# A fitted model's guesses for materials that may not exist

With ML-r2SCAN meta-GGA, we obtain for BaLaCr₂Ir₆ in #7 (remark: without LO-TO splitting) a maximum zone-center phonon frequency (no LO-TO splitting) of 285 cm-1. With ML-r2SCAN meta-GGA, we obtain for Ra2Al2O5 in Pbca a mean κ_lat at 300 K with no phonon–isotope scattering (r2SCAN phonon BTE) of 1.58 W m⁻¹ K⁻¹. Calculations on monolayer WSSe (Se side down) on Rh(111) with ML-r²SCAN+rVV10 yield an ideal work of separation (unrelaxed) of 1.23 J/m^2. With ML-r²SCAN+rVV10 with HSE06 band edges, we obtain for Im-3m Nb(100) on Fm-3m Mg2Sn(111) (remark: this method failed a lab check) an n-type Schottky barrier height of -0.03 eV. With ML-r²SCAN+rVV10, we obtain for melt-quenched amorphous (SiO₂)₀.₇₄(TiO₂)₀.₂₆ (remark: a learned potential made the glass) an elastic modulus of 63 GPa. Calculations on MnCo₃Ge₂ in #164 with ML-r²SCAN, quasi-harmonic to first order yield a r2SCAN-calculated average linear thermal expansivity at T = 300 K of 12.5 ppm/K. With ML-r2SCAN meta-GGA, we obtain for CeZrPoN2 in P-4 a predicted bandgap of 0.31 eV. Calculations on Pd on Al's site in GaAl7N8 in Cm with an ML model of the study of a defect (r²SCAN, against HSE06's band edges) (remark: further charges may be stable) yield a ΔHf of the defect at EF = E_VBM + Eg/2 in its most favorable growth limit of 6.12 eV.